| Compound | Space group | Method | Product of electrical resistivity ρ and carrier mean free path λ [×10⁻¹⁶ Ω m²] |
|---|---|---|---|
| Sc₂PdGa | P2₁/m | ML-DFT-r2SCAN | 22 |
| BaMg₇Ni₁₆Sb₁₆ | P2/c | ML-DFT-r2SCAN | 21 |
| La₄GaTeN | P4/mmm | ML-r²SCAN+rVV10 | 23 |
| CuAgZnAl | P4mm | ML-DFT-r2SCAN | 11 |
| Zr₃AlB₄ | Pmmm | ML-DFT-r2SCAN | 20 |
| SrSb₂Ge₂ | I4/mmm | ML-DFT-r2SCAN | 19 |
| Mg₄AuSn | Pmmm | ML-DFT-r2SCAN | 15 |
| Ir₂Pd₁₂Ru₃Rh | P2₁/m | ML-DFT-r2SCAN | 9 |
| Zr₆Mn₇ | R-3m | ML-DFT-r2SCAN | 25 |
| Li₇PtSi₂ | Pnma | ML-DFT-r2SCAN | 30 |
| Hf₃Ni₆Ga₅ | Immm | ML-DFT-r2SCAN | 16 |
| MnZnCrSe₄ | P-3m1 | ML-DFT-r2SCAN | 53 |
| La₂AgGa₅ | Cmcm | ML-DFT-r2SCAN | 28 |
| TiMnPt₂ | C2/m | ML-DFT-r2SCAN | 16 |
| Ba₂Sr₃Si₂ | C2/m | ML-DFT-r2SCAN | 102 |
| Ta7Ge6B8 | P6/m | ML-DFT-r2SCAN | 22 |
| PdFe₄ | P4₂/m | ML-DFT-r2SCAN | 10 |
| CuMnSn₂Se₄ | I-42m | ML-r²SCAN+rVV10 | 38 |
| TiSb₂Ru₂Au | Ama2 | ML-DFT-r2SCAN | 25 |
| Ca₂GaCo₃B₁₂ | C2/m | ML-DFT-r2SCAN | 46 |
| Ti₆NiGa₂ | P-62m | ML-DFT-r2SCAN | 22 |
| YSc₂Cu₆ | P6/mmm | ML-DFT-r2SCAN | 11 |
| Zr₂Rh₅In | Pbam | ML-DFT-r2SCAN | 18 |
| F₂Ni₃CoGa₄ | P-4m2 | ML-DFT-r2SCAN | 15 |